# Estimates from a network trained on simulations for materials that may not exist

ML-r2SCAN on a learned potential's paths run on CuMg2GaS4 in I-4, Ga migration by the vacancy mechanism, charge: 1, path: the easiest finished: diffusion energy barrier = 1.3 eV
ML-HSE06 on a learned potential's paths run on Li2Fe2Ru2O9 in P-1, O migration by the vacancy mechanism, charge: -2, path: the easiest finished: diffusion energy barrier = 0.9 eV
ML-r2SCAN+U+rVV10 on a learned potential's paths run on strontium chloride in R-3m, interstitial strontium (Sr_i) diffusion, ion charge: 2, path: the easiest finished: diffusion energy barrier = 1.1 eV
ML-r2SCAN+rVV10 on a learned potential's paths run on YTl3Te6 in R-3m, interstitial yttrium (Y_i) diffusion, ion charge: 3, path: the easiest finished: diffusion energy barrier = 1.0 eV